{"formula": "Ag4Pt5Si4", "sg": "I4/m, no. 87", "xc": "ML-r2SCAN", "energy of the lowest plasmon mode [eV]": 17}
{"formula": "HfAgSn4", "sg": "Pm", "xc": "ML-r2SCAN", "energy of the lowest plasmon mode [eV]": 14}
{"formula": "Ga8ZrSc3", "sg": "R3m, no. 160", "xc": "ML-r2SCAN", "energy of the lowest plasmon mode [eV]": 15}
{"formula": "AlCu5P", "sg": "P4/mmm, no. 123", "xc": "ML-r2SCAN", "energy of the lowest plasmon mode [eV]": 17}
{"formula": "Ca2MgAl2", "sg": "C2/m", "xc": "ML-r2SCAN", "energy of the lowest plasmon mode [eV]": 12}
{"formula": "TaMo3", "sg": "Immm", "xc": "ML-r2SCAN", "energy of the lowest plasmon mode [eV]": 11}
{"formula": "Pt9Bi2SnInY2", "sg": "C2/c, no. 15", "xc": "ML-r2SCAN", "energy of the lowest plasmon mode [eV]": 13}
{"formula": "Pt4La2GeAs3", "sg": "P212121, no. 19", "xc": "ML-r2SCAN", "energy of the lowest plasmon mode [eV]": 15}
{"formula": "La3Pt2AuZn3", "sg": "P-62m", "xc": "ML-r2SCAN", "energy of the lowest plasmon mode [eV]": 12}
{"formula": "Zn3AlSc12Y6", "sg": "Immm, no. 71", "xc": "ML-r2SCAN", "energy of the lowest plasmon mode [eV]": 13}
{"formula": "In6Ag2Ge", "sg": "C2/m, no. 12", "xc": "ML-r2SCAN", "energy of the lowest plasmon mode [eV]": 11}
{"formula": "Co3N", "sg": "C2221", "xc": "ML-r2SCAN", "energy of the lowest plasmon mode [eV]": 12}
{"formula": "Ga4AgSc3", "sg": "Pmmn, no. 59", "xc": "ML-r2SCAN", "energy of the lowest plasmon mode [eV]": 14}
{"formula": "GaCr5Nb2Si2", "sg": "P4/mbm, no. 127", "xc": "ML-r2SCAN", "energy of the lowest plasmon mode [eV]": 20}
{"formula": "Y2Nb", "sg": "I4/mmm, no. 139", "xc": "ML-r2SCAN", "energy of the lowest plasmon mode [eV]": 12}
{"formula": "CoRh5La", "sg": "P4/mmm, no. 123", "xc": "ML-r2SCAN", "energy of the lowest plasmon mode [eV]": 10}